Rough figures, taken from calculations and perturbed at random

Formula  Space group  Case  Functional  Remark  Result
alpha-Al2O3  -  La_Al substitution beside carbon replacing an oxygen atom  approximate HSE06  the host may rearrange around C_O–La_Al(+2)  binding energy associated with C_O(+2) + La_Al(0) → C_O–La_Al(+2) 2.64 eV
m-HfO2  -  one S atom in place of a host O atom next to La on the Hf sublattice  approximate HSE06  the host may rearrange around La_Hf–S_O(+7); La_Hf–S_O(+7) may not be converged; the host may rearrange around La_Hf(+1); the host may rearrange around S_O(+6); S_O(+6) may not be converged; a level of La_Hf–S_O may be missing  energy released by the reaction La_Hf(+1) + S_O(+6) → La_Hf–S_O(+7) 1.06 eV
MgO  Fm-3m  F on O's site next to Na on Mg's site  approximate HSE06  -  binding energy (positive if they attract) (Fermi level at the valence band's top) 0.5 eV
alpha-quartz GeO2  -  empty O lattice site next to a single P atom replacing Ge  approximate HSE06  -  association energy for P_Ge(+1) + v_O(0) → P_Ge–v_O(+1) -1.01 eV
beta-Ga2O3  C2/m  C atom occupying an O site next to Zr substituting for Ga  approximate HSE06  -  binding energy of the +1 complex -0.46 eV
wurtzite ZnO  P63mc  nearest-neighbour pair of the H interstitial and the H interstitial  approximate HSE06  -  neutral-state association energy 0.03 eV
monoclinic ZrO2  P21/c  Ta on the Zr site beside substitutional Ca on the Zr sublattice  approximate HSE06  -  complex binding energy with E_F at mid-gap 0.38 eV
4H-SiC  P63mc  Mg_Si-V_C pair  approximate HSE06  -  binding energy in the neutral charge state 4.74 eV
zinc-blende ZnS  -  vacancy of S next to interstitial H  approximate HSE06  -  charge-neutral pair binding energy 2.37 eV
α-GaN  -  substitutional Li on the Ga site in the first coordination shell of the Al-on-Ga substitution  approximate HSE06  -  binding energy (positive if they attract) (Al_Ga(0) + Li_Ga(0) → Al_Ga–Li_Ga(0)) 0.36 eV
diamond cubic Si  Fd-3m  Ga in place of one Si atom paired with a Se_Si substitution  approximate HSE06  -  fixed-charge binding energy (q = 0) 1.24 eV
cuprite Cu2O  -  nearest-neighbour configuration of Cl substituting for O and a single Cl atom replacing O  approximate HSE06  -  binding energy at E_F = mid-gap 1.18 eV